In place of calculations or measurements, all entries below give a machine-learned model's estimate of what the named method would yield. Some random noise has been added.

The ML-HSE06 number for the defect binding energy (pair and separate parts all uncharged, positive means bound) of the nearest-neighbour configuration of Ru occupying one Hf site and the S_O substitutional defect in HfO2 (Pca21) is 1.6 eV.
For the relaxed separation energy per unit area of an overlayer of Pb(111) on NaCl(110) (rock salt structure) with a sheet density of 2.7e14 O atoms per cm² at the buried interface (remark: not checked against measurements), ML-r2SCAN yields about 0.4 J/m2.
Method: ML-r2SCAN+rVV10; property: film-substrate work of separation (including relaxation, with the impurity remaining on the surface where it is more stable); structure: tugarinovite-type MoO2(010) coated with Ag(111), with Cl at a coverage of 0.87 ML at the boundary (remark: this method has passed no lab check, and failed one on pairs that react); value: 1.36 J/m².
If you need the work of separation after relaxation for Mg(0001) bonded to V-ended V3Si(001) (A15 structure) with O at 2.8 atoms per nm² in between (remark: this method has passed no lab check, and failed one on pairs that react), ML-r2SCAN+rVV10 gives about 1.6 J/m².
The value we adopt for the ML-r2SCAN work of separation (relaxed, with the impurity staying on whichever surface gives the lower energy) of the interface between Ni(111) and rutile-type RuO2(100) containing S impurities at 1.3e15 cm⁻² (remark: not checked against measurements) is 0.3 J/m².
Within the ML-HSE06 approximation, the neutral binding energy (referenced to the two isolated neutral defects, positive if pairing is favoured) for a defect pair in bixbyite In2O3 with Li at a site normally held by In next to an interstitial Nb atom takes the value 7.9 eV.
The incremental interstitial binding energy that ML-HSE06 assigns to the Zn interstitial attached to the dopant-decorated vacancy Se4V in germanium (remark: all defects neutral) is 1.50 eV.
For a layer of Cr(110) on a substrate of α-MoB-type WB(112) with an amount of F equivalent to 1/3 ML sandwiched between them (remark: not checked against measurements), the relaxed separation energy per unit area expected from ML-r2SCAN is 1.9 J/m².
In ML-HSE06, the neutral-pair binding energy associated with substitutional P on the O site and the Fe_i defect on neighbouring sites in rutile GeO2 is 2.6 eV.
For one W atom in an interstitial position located at the SiGe(001)/YGe boundary (remark: an idealized interface), the interface segregation energy at the ML-r2SCAN level of theory is -2.1 eV.
Result for Zr5Te4 on Si(110) with a single Zr interstitial at the interface (remark: an idealized interface), ML-r2SCAN level, bulk-to-interface transfer energy (dopant energy at the best interface site minus that in the semiconductor): -3.4 eV.
Method: ML-r2SCAN; property: solute segregation energy (energy with the dopant at its preferred interface site less that with it in the semiconductor); structure: interstitial Nb at the interface of Si(001) with an overlayer of amorphous Al2Mg2O5 (remark: an idealized interface; a learned potential made the glass); value: about -0.5 eV.
